Formula & Space group & System & Method & Remark & Result \\
\hline
lanthanum tantalum fluoride (La$_{3}$Ta$_{5}$F$_{15}$) & P4/mbm & - & ML-r2SCAN & - & E$_{form}$ -3.27 eV/atom \\
zinc vanadium boride (ZnV$_{2}$B$_{4}$) & Immm & (101) face & ML-RPBE & - & oxygen adsorption energy calculated with the RPBE functional -1.17 eV \\
Al0.3125Ga0.6875As0.6875P0.3125/InAs0.0625P0.9375 on GaAs(110) & - & - & ML-HSE06+SOC & this method failed a lab check & electron barrier from Al$_{0.3125}$Ga$_{0.6875}$As$_{0.6875}$P$_{0.3125}$ into InAs$_{0.0625}$P$_{0.9375}$ -0.47 eV \\
GaAs/In0.375Al0.625P on AlAs0.9375Sb0.0625(110) & - & - & ML-HSE06+SOC & this method failed a lab check & electron barrier from GaAs into In$_{0.375}$Al$_{0.625}$P 0.21 eV \\